A fitted model's guesses (not first-principles results):

When monoclinic KCdAgGeS₄ in P2/c is calculated with ML-r2SCAN+rVV10, the electron effective mass is 0.30 m_e.
When triclinic K₃IrO₅ in P1 is calculated with ML-DFT (r2SCAN), the electron effective mass is 17.2 m_e.
We ran ML-r2SCAN+rVV10 on K2Ag3S2I in R-3m and found that its electron effective mass is 0.37 m_e.
When rhombohedral NaMnAs₂O₇ in R-3m is calculated with ML-r2SCAN+U, the electron effective mass is 1.56 m_e.
When Rb5Ni2SbO11 in R32 is calculated with ML-r2SCAN+U, the electron effective mass is 12.3 m_e.
We ran ML-r2SCAN+rVV10 on rhombohedral K₁₂BaMgI₈Br₈ in R3m and found that its electron effective mass is 0.41 m_e.
When rhombohedral MgZrO₃ (magnesium zirconium trioxide) in R-3 is calculated with ML-HSE06 with spin-orbit coupling where it matters, over all directions, the electron effective mass is 2.9 m_e.
We ran ML-r2SCAN+U on Cr2Ti2O7 in R32 and found that its electron effective mass is 2.71 m_e.
When Rb2HgBr4 in C2/m is calculated with ML-r2SCAN+rVV10, the electron effective mass is 0.63 m_e.
When monoclinic Pa₂VO(SeO₃)₃ in P2₁/c is calculated with ML-r2SCAN+U, the electron effective mass is 21.0 m_e.
When triclinic CsGeTaS₅ in P-1 is calculated with ML-DFT (r2SCAN), the electron effective mass is 0.64 m_e.
We ran ML-DFT (r2SCAN) on SrNb3CdGaN2O8 in P-3m1 and found that its electron effective mass is 0.80 m_e.
When SrHgV2O7 in P-1 is calculated with ML-DFT (r2SCAN), the electron effective mass is 4.0 m_e.
When trigonal Li₂CaGeO₄ (lithium calcium germanate) in P3₁21 is calculated with ML-DFT (r2SCAN), the electron effective mass is 0.50 m_e.
When hexagonal Ag₃SeI in P6₃/mmc is calculated with ML-r2SCAN+rVV10, the electron effective mass is 0.167 m_e.
We ran ML-r2SCAN+rVV10 on triclinic C₁₈H₃₄MnN₄O₁₄ in P-1 and found that its electron effective mass is 7.5 m_e.